ML-r2SCAN + spin-orbit coupling predicts that monoclinic Sn5CdTe6 (C2/m) has an energy separation of the spin-split valence bands of 0.0 meV.

ML-r2SCAN + spin-orbit coupling gives triclinic C17H19FN2Se (P1) an energy separation of the spin-split valence bands of 4.4 meV.

ML-r2SCAN + spin-orbit coupling gives trigonal SnTl2F6 (P-3m1) an energy separation of the spin-split valence bands of 0.0 meV.

ML-r2SCAN + spin-orbit coupling gives triclinic PaPb2Rb3Se6 (P-1) an energy separation of the spin-split valence bands of 0.0 meV.

ML-r2SCAN + spin-orbit coupling predicts that triclinic C5H12Cl2N4OZn (P-1) has an energy separation of the spin-split valence bands of 0.0 meV.

ML-r2SCAN + spin-orbit coupling gives tetragonal BeHg4Se5 (I-4) an energy separation of the spin-split valence bands of 1.1 meV.

ML-r2SCAN + spin-orbit coupling gives rhombohedral Be3HgF6 (R3m) an energy separation of the spin-split valence bands of 0.5 meV.

ML-r2SCAN + spin-orbit coupling gives Ca7Hf2Ge3O17 (I222) an energy separation of the spin-split valence bands of 0.0 meV.

ML-r2SCAN + spin-orbit coupling gives triclinic TcIn2K3H2O9 (P-1) an energy separation of the spin-split valence bands of 0.0 meV.

ML-r2SCAN + spin-orbit coupling gives monoclinic ScBiCl6 (C2) an energy separation of the spin-split valence bands of 21.6 meV.

ML-r2SCAN + spin-orbit coupling predicts that orthorhombic CeK2Cl6 (P2221) has an energy separation of the spin-split valence bands of 0.3 meV.

ML-r2SCAN + spin-orbit coupling predicts that orthorhombic GaSr2SbTe5 (Cmc21) has an energy separation of the spin-split valence bands of 47.9 meV.

ML-r2SCAN + spin-orbit coupling gives monoclinic SnTaSb3O12 (Pm) an energy separation of the spin-split valence bands of 0.0 meV.

ML-r2SCAN + spin-orbit coupling gives monoclinic Se32H24N2O8Rh2 (C2/m) an energy separation of the spin-split valence bands of 0.0 meV.

ML-r2SCAN + spin-orbit coupling predicts that triclinic C7H6BrFN2S (P-1) has an energy separation of the spin-split valence bands of 0.0 meV.

ML-r2SCAN + spin-orbit coupling gives rhombohedral Sn2AlNaCl6 (R3) an energy separation of the spin-split valence bands of 6.1 meV.

ML-r2SCAN + spin-orbit coupling gives CsPb3Cl7 (C2/m) an energy separation of the spin-split valence bands of 0.0 meV.

ML-r2SCAN + spin-orbit coupling predicts that N8H8Cl2O6 (P21/c) has an energy separation of the spin-split valence bands of 0.0 meV.

ML-r2SCAN + spin-orbit coupling predicts that orthorhombic H4C4IBrN6 (Pca21) has an energy separation of the spin-split valence bands of 11.4 meV.

ML-r2SCAN + spin-orbit coupling predicts that tetragonal Mo2LaNaO8 (I-4m2) has an energy separation of the spin-split valence bands of 0.0 meV.

ML-r2SCAN + spin-orbit coupling gives monoclinic ZrIrZn2O6 (P21/c) an energy separation of the spin-split valence bands of 0.0 meV.

ML-r2SCAN + spin-orbit coupling predicts that rhombohedral ScZr4Lu3Y4O20 (R3) has an energy separation of the spin-split valence bands of 1.2 meV.

ML-r2SCAN + spin-orbit coupling predicts that tetragonal Al2VO8P (I-4m2) has an energy separation of the spin-split valence bands of 0.0 meV.

ML-r2SCAN + spin-orbit coupling predicts that tetragonal SnNbP3O12 (P-421m) has an energy separation of the spin-split valence bands of 0.0 meV.